Machine-learning estimates, not calculations

Q: What does ML-estimated HSE06 give for germanium in place of one aluminum atom next to phosphorus replacing an oxygen atom in alpha-Al2O3 (remark: shallow levels aren't counted)?
A: The transition level above valence band (+2/+1) is 2.14 eV.

Task: estimate the surrogate HSE06 result for the Cr_i defect with interstitial H as its nearest neighbour in HfO2 in Pca21.
Answer: binding energy (attraction positive) for Cr_i(-1) + H_i(-1) → Cr_i–H_i(-2) 0.3 eV

Q: What does surrogate HSE06 give for hafnium replacing a carbon atom next to magnesium substituting for silicon in 4H-SiC in P63mc?
A: The binding energy of the pair in charge state -1 is 1.87 eV.

Q: What does ML-HSE06 give for C occupying one Si site and Zn at a site normally held by Si side by side in low quartz (SiO2)?
A: The energy gain upon C_Si(0) + Zn_Si(-2) → C_Si–Zn_Si(-2) is 0.67 eV.